Y2PdGe3 (Pmm2) by ML-r2SCAN -> ω_p 3.7 eV
Lu2Sc2O6H2Se (R3m) by ML-r2SCAN -> predicted E_g 1.8 eV
WScN3 (P2_1/m), point defect Cr_Sc by ML-HSE06 (remark: further charges may be stable) -> (0/1-) level relative to the valence band maximum 2.2 eV
AlZnAsSe (R3m), point defect Ge_As by ML-HSE06 (remark: further charges may be stable) -> (0/1-) level relative to the valence band maximum 0.6 eV
Zr7Sc2N10 (R-3m) by ML-r2SCAN -> electrical resistivity at 300 K 43 μΩ-cm
IrNi2Co2Ti5 (P31m) by ML-r2SCAN -> B_0 174 GPa
ZnCaSeS (R3m) by ML-r2SCAN -> isotropic average of the lattice thermal conductivity tensor at room temperature without isotopic disorder (phonon Boltzmann equation, r2SCAN meta-GGA) 5 W/(m·K)
Al2In3N5 (Cc) by ML-r2SCAN -> electron effective mass m* 0.18 m_e